These calculated values have been blurred a little, so none is exact

bixbyite In2O3 in Ia-3, F on O's site next to Zn on In's site | approximate HSE06 | transition level above valence band (+1/0) 0.52 eV
w-AlN, substitutional magnesium impurity at the aluminum site next to an aluminum vacancy defect | approximate HSE06 (remark: Mg_Al–v_Al can rearrange into a lower defect) | transition level above valence band (-1/-2) 2.17 eV
molybdenite (MoS2) in #194, substitutional carbon impurity at the sulfur site next to a substitutional titanium impurity at the molybdenum site | approximate HSE06 | binding energy (positive if they attract) (between neutral defects) 0.3 eV
Si in Fd-3m, Cr migration by the interstitial mechanism, diamond-cubic, charge +1, unpaired electrons: 5 | approximate r2SCAN | migration barrier (in all three dimensions) 0.71 eV